Neural-network predictions for known or invented materials.

ML-r2SCAN run on monoclinic TaSbO₅ (space group Cc) (remark: without LO-TO splitting) finished: highest phonon wavenumber at q = 0 (without LO–TO splitting) = 917 cm⁻¹
ML-r2SCAN+rVV10 run on orthorhombic Co₆B₅Os (space group Immm) finished: modulus of rigidity (G) = 136 GPa
ML-r2SCAN run on BaTa2O6 (space group Pbam) finished: ε_inf = 4.5
ML-r2SCAN+U run on Ba2FeNO6 (space group Fm-3m) finished: predicted E_g = 1.5 eV
ML-r2SCAN run on trigonal WFeTi₂ZrHf (space group P3̄m1) finished: incompressibility = 131 GPa
ML-r2SCAN run on orthorhombic CuFrTe₃Se (space group P2₁2₁2₁) finished: static dielectric constant = 14
ML-r2SCAN+rVV10 run on triclinic Cu₄Be₃Li₂Si₃Se₁₂ (space group P1) finished: modulus of rigidity (G) = 32 GPa
ML-r2SCAN+U run on monoclinic VCa₂HgF₈ (space group P2/m) finished: conduction-band effective mass = 0.8 mₑ
an ML model of a dielectric-dependent hybrid + spin-orbit coupling run on junction between SrZrₓTi₁₋ₓO₃ (x = 0.25) and SrₓPb₁₋ₓTiO₃ (x = 0.5), (001) orientation, at the in-plane lattice constant of SrTiO₃ (remark: this method failed a lab check) finished: valence-band edge of the first layer above that of the second layer = -1.2 eV
ML-r2SCAN run on BaMg2I6 (space group P-31m), (2-1-12) surface, from the bulk band edges finished: ionisation energy = 6.6 eV
ML-PBEsol run on monoclinic Cd₂Nb₂TaSc₃Mg₄O₁₈ (space group P2₁/c) finished: modulus of rigidity (G) = 81 GPa
ML-r2SCAN run on La10(O2)(FeO4)6 (space group P-3) (remark: without LO-TO splitting) finished: highest phonon wavenumber at q = 0 (without LO–TO splitting) = 658 cm⁻¹